About these data: all values are estimated by a machine-learned model of the named method and are neither calculated nor measured. Some random noise has been added.

Estimated HSE06 | Si (Fd-3m) containing Co at a site normally held by Si and Se on the Si sublattice as nearest neighbours | binding energy (cost of moving the two defects far apart, all species neutral) | about 2.0 eV
The predicted defect-pair binding energy for a defect pair in SiGe, ordered as zinc blende (the real alloy is random) with the Ba-on-Si substitution next to the Si vacancy (remark: all defects neutral), using estimated HSE06, is 3.06 eV.
With exchange and correlation described by estimated HSE06, the association energy (energy released on pairing, with all species neutral) for the first-neighbour pair formed by one vanadium atom in place of a host Si atom and interstitial F in SiGe (F-43m) is about 2.3 eV.
Question: For Nb on the Ge sublattice in the first coordination shell of one Ta atom in place of a host Ge atom in SiGe (remark: all defects neutral), what is the defect-pair binding energy in estimated HSE06? Answer: 1.07 eV.
With the estimated HSE06 functional, the binding energy (energy released when two neutral defects form a neutral pair) for the C interstitial with substitutional Zn on the Si site as its nearest neighbour in SiGe works out to 1.56 eV.
According to estimated HSE06, the interstitial detachment energy (cost of moving the added interstitial far from the cluster, all species neutral) for an interstitial Pd atom added to the vacancy-dopant cluster ZnV in silicon equals 3.4 eV.
The estimated HSE06 functional places the pairing energy (isolated neutral defects minus neutral pair, positive if bound) for one Mo atom in an interstitial position immediately neighbouring the Mo interstitial in silicon at 0.7 eV.
Turning to a single Sb atom replacing Ge paired with the Na_i defect at nearest-neighbour distance in SiGe, the estimated HSE06 pair binding energy (energy of the isolated neutral defects minus that of the neutral pair) amounts to 0.18 eV.
Next is the GaSb2V complex in Ge (Fd-3m), where estimated HSE06 puts the total binding energy (energy released on assembling the neutral cluster from isolated neutral defects) at 3.8 eV.
The binding energy of the added interstitial for the complex formed when an interstitial C atom joins a vacancy with two As on neighbouring lattice sites in germanium (remark: all defects neutral), according to estimated HSE06, is 2.21 eV.
The estimated HSE06 result for the pairing energy (isolated neutral defects minus neutral pair, positive if bound) of a substitutional Ta atom and the Fe_i defect on neighbouring sites in Ge is 2.15 eV.
For the nearest-neighbour pair of one Zr atom in an interstitial position and an interstitial Ni atom in Si (remark: all defects neutral), the pairwise binding energy at the estimated HSE06 level of theory is 0.8 eV.
Note on the SSi2V cluster in Ge (Fd-3m): vacancy-dopant cluster binding energy (amount by which the neutral cluster lies below all its isolated neutral parts) with estimated HSE06 is 2.1 eV.
In the estimated HSE06 description of the complex formed when interstitial N joins the dopant-decorated vacancy SiV in Ge (Fd-3m) (remark: all defects neutral), the incremental interstitial binding energy is 3.6 eV.
